Estimates for ideal, clean interfaces

Task: estimate the ML-r2SCAN+rVV10 result for P63/mmc Sr(0001) on Pm-3m Pd3Sn(111).
Answer: work of separation 2.17 J/m²

Q: What does ML-r2SCAN+rVV10 give for a SrTiN2(001)/sodium chloride (100) stack?
A: The work of separation is 0.91 J/m².

Q: What does ML-r2SCAN+rVV10 give for Fm-3m LaSb(100) on P63/mmc Ru(0001)?
A: The work of separation is 2.5 J/m².

Q: What does ML-r2SCAN+rVV10 give for a Zr9S2(001)/yttrium antimonide (100) stack?
A: The work of separation is 1.88 J/m².

Task: estimate the ML-r2SCAN+rVV10 result for P42/mnm IrO2(101) on P63/mmc WB2(0001).
Answer: work of separation 5.32 J/m²

Q: What does ML-r2SCAN+rVV10 give for Im-3m W(111) on R-3m Ba2NF(01-12) (remark: this method failed a lab check: work of separation)?
A: The work of separation is 1.72 J/m².

Task: estimate the ML-r2SCAN+rVV10 result for an indium(001)/titanium trisulfide (10-1) stack (remark: this method failed a lab check: work of separation).
Answer: work of separation 0.54 J/m²

Q: What does ML-r2SCAN+rVV10 give for a Pd4Se(100)/NiMnSb(110) stack?
A: The work of separation is 3.21 J/m².

Task: estimate the ML-r2SCAN+rVV10 result for a HoMg(100)/rhodium(110) stack.
Answer: work of separation 4.83 J/m²

Task: estimate the ML-r2SCAN+rVV10 result for a Ti2AlC(0001)/dicobalt boride (101) stack.
Answer: work of separation 5.13 J/m²

Q: What does ML-r2SCAN+rVV10 give for a tungsten carbide (10-10)/CaAg(111) stack?
A: The work of separation is 2.53 J/m².

Q: What does ML-r2SCAN+rVV10 give for a dinickel silicide (100)/KSmS2(0001) stack (remark: this method failed a lab check: work of separation)?
A: The work of separation is 0.44 J/m².

Q: What does ML-r2SCAN+rVV10 give for iridium(111) bonded to magnesium fluoride (100) (remark: this method failed a lab check: a work of adhesion's change between two substrates)?
A: The work of separation is 0.44 J/m².

Q: What does ML-r2SCAN+rVV10 give for a molybdenum phosphide (0001)/TaRu(110) stack?
A: The work of separation is 5.5 J/m².

Q: What does ML-r2SCAN+rVV10 give for a copper indium diselenide (101)/germanium(100) stack?
A: The work of separation is 1.01 J/m².

Q: What does ML-r2SCAN+rVV10 give for a MgAl2C2(10-11)/calcium metaantimonate (11-20) stack?
A: The work of separation is 1.81 J/m².

Q: What does ML-r2SCAN+rVV10 give for a terbium arsenide (100)/potassium telluride (111) stack (remark: this method failed a lab check: work of separation)?
A: The work of separation is 0.38 J/m².

Task: estimate the ML-r2SCAN+rVV10 result for P-3m1 ZrS2(0001) on Immm RbO(011).
Answer: work of separation 0.44 J/m²

Task: estimate the ML-r2SCAN+rVV10 result for a Co2MnSi(110)/KYS2(10-14) stack (remark: this method failed a lab check: work of separation).
Answer: work of separation 1 J/m²

Q: What does ML-r2SCAN+rVV10 give for Im-3m Na(111) on Pm-3m Sr3SnO(100)?
A: The work of separation is 0.79 J/m².

Q: What does ML-r2SCAN+rVV10 give for a NbIr3(110)/zinc selenide (110) stack (remark: this method failed a lab check: work of separation)?
A: The work of separation is 2.42 J/m².

Task: estimate the ML-r2SCAN+rVV10 result for an actinium(111)/Ti5Si4(100) stack.
Answer: work of separation 2.44 J/m²

Q: What does ML-r2SCAN+rVV10 give for a zinc silicon nitride (010)/rhombohedral gallium oxide (01-12) stack?
A: The work of separation is 3.26 J/m².

Task: estimate the ML-r2SCAN+rVV10 result for a cadmium(0001)/Pt3Te4(0001) stack.
Answer: work of separation 0.65 J/m²

Task: estimate the ML-r2SCAN+rVV10 result for a ScAlN2(110) [wurtzite (10-10)]/neodymium oxychloride (001) stack.
Answer: work of separation 0.52 J/m²

Task: estimate the ML-r2SCAN+rVV10 result for a CoGa(110)/YbPd(110) stack.
Answer: work of separation 2.44 J/m²

Q: What does ML-r2SCAN+rVV10 give for nickel(001) bonded to yttrium oxide (110) (remark: this method failed a lab check: a work of adhesion's change between two substrates)?
A: The work of separation is 1.66 J/m².

Task: estimate the ML-r2SCAN+rVV10 result for a copper(II) sulfide (0001)/YPd3(111) stack.
Answer: work of separation 2.14 J/m²

Task: estimate the ML-r2SCAN+rVV10 result for I-42d AgInS2(110) on F-43m BeTe(110).
Answer: work of separation 1.27 J/m²

Q: What does ML-r2SCAN+rVV10 give for a LaMg(100)/cobalt aluminide (111) stack?
A: The work of separation is 3.45 J/m².

Q: What does ML-r2SCAN+rVV10 give for a thulium(0001)/KHoS2(0001) stack (remark: this method failed a lab check: work of separation)?
A: The work of separation is 0.52 J/m².

Q: What does ML-r2SCAN+rVV10 give for a scandium monogermanide (010)/FeCo(110) stack?
A: The work of separation is 2.84 J/m².